Formula	Space group	Method	Reflectance (633 nm) [%]
EuSc5Ag2Mo4	Cmmm	ML-r2SCAN	55.3
Y2PaFe2	C2/c, #15	ML-r2SCAN	55.3